Machine-learning estimates, not calculations

[surrogate r2SCAN+rVV10] SrGeO3(10-1)/Ca2AsI(0001): work of separation per unit area = 0.55 J/m2
[surrogate r2SCAN+rVV10] AgScO2(11-20)/LiCl(100): work of separation per unit area = 0.65 J/m2
[surrogate r2SCAN+rVV10] LaNi2(110)/MoC(10-10): work of separation per unit area = 4.1 J/m2
[surrogate r2SCAN+rVV10] Mo3B2(201)/V3Sn(110): work of separation per unit area = 5.45 J/m2
[surrogate r2SCAN+rVV10] Na(110)/TiC(110) stack (remark: this method has passed no lab check, and failed one on pairs that react): interface separation energy = 1.48 J/m2
[surrogate r2SCAN+rVV10] NiTe2(0001)/ZrN(100): work of separation per unit area = 1.47 J/m2
[surrogate r2SCAN+rVV10] Im-3m Cs(110) on I4/mcm Pt3Ge(112): work of separation per unit area = 1.43 J/m2
[surrogate r2SCAN+rVV10] P21212 Pd7Se4(010) on P-31m CaSb2O6(10-11) (remark: this method failed a lab check: work of separation): work of separation per unit area = 0.95 J/m2
[surrogate r2SCAN+rVV10] ScRh3(110)/SrNbO3(010): work of separation per unit area = 3.1 J/m2
[surrogate r2SCAN+rVV10] Ru(0001)/NbPd3(001): work of separation per unit area = 5.45 J/m2
[surrogate r2SCAN+rVV10] CeO2(111)/AgCl(100): work of separation per unit area = 0.58 J/m2
[surrogate r2SCAN+rVV10] P63mc Ru7B3(11-20) on Pm-3m ScPt(110): work of separation per unit area = 3.92 J/m2
[surrogate r2SCAN+rVV10] ZrIr3(110)/Ba3SnO(100): work of separation per unit area = 2.89 J/m2
[surrogate r2SCAN+rVV10] R-3m Ti8C5(01-12) on P-6m2 WC(10-10): work of separation per unit area = 4.22 J/m2
[surrogate r2SCAN+rVV10] BaI2(101)/triclinic HfZrO4(101) [baddeleyite (-101)]: work of separation per unit area = 0.79 J/m2
[surrogate r2SCAN+rVV10] P63/mmc Ho(10-11) on P6/mmm YGa2(10-11): work of separation per unit area = 2.39 J/m2